Estimates, from a fitted model

Columns: ML-estimated highest phonon frequency [meV]; ML-estimated enthalpy of formation from the elements [eV atom⁻¹]; ML-estimated incompressibility [GPa]; ML-estimated elastic modulus [GPa]; ML-estimated thermal conductivity k [W/(m K)]
Si2Pt5 is 50.3 -0.61 232 180 13.0
VCdO is 53.1 -1.37 118 142 3.96
Ca3Zn3W2O12 is 105 -2.53 122 133 1.96
Ba6Y2Zr4O17 is 92.0 -3.65 140 202 2.82
antimony monoiodide (SbI) is 18.9 -0.20 16.9 21.6 0.92
Fe3TlF10 is 79.0 -2.46 42.6 63 2.22
CaIr0.15Pt0.85O3 is 82.4 -1.80 161 169 5.7
Rb2Mg(WO4)2 is 121 -2.45 38.4 50 1.40
Mg2Ge2Ir is 41.0 -0.44 100 132 14.9
rubidium tetrachloroplatinate(II) (Rb2PtCl4) is 40.4 -1.58 13.4 18.2 0.91
N3O7 is 259 -0.05 11.2 20.2 3.23
Ta3Br8 is 34.7 -1.03 21.5 33.6 1.43
Be3ZnGeSb4 is 57.7 -0.04 63 101 8.1
KAu2Cl7 is 46.3 -0.74 13.7 15.2 0.87
Rb2Pr2Ti3O10 is 104 -3.27 107 157 1.64
Sc6HgTe2 is 31.6 -0.81 70 103 3.53